ML estimates

* Pr₂Pt₂In (space group #127): ML-r2SCAN meta-GGA shear modulus 34 GPa